Estimates, from a fitted model

Columns: ML-estimated polycrystalline bulk modulus [GPa]; ML-estimated enthalpy of formation from the elements [eV/atom]; ML-estimated average volume per atom [Å³]
CrSi1.95Ge0.05 is 170 -0.28 12.0
Im-3 YSi12Os4 is 190 -0.42 14.6
Cd₀.₉₉Ni₀.₀₁S is 61 -0.77 25
RbCd4MoAs3P2 is 42 -0.26 25
Rb₂Co₃O₂₄ is 17 -0.43 15.8
Ca₃MoC₃O₁₁ is 79 -2.38 11.9
Yb₈Ga₀.₄₅In₂.₅₅ is 33 -0.39 32
Gd₁₂Ni₅Sn is 51 -0.37 25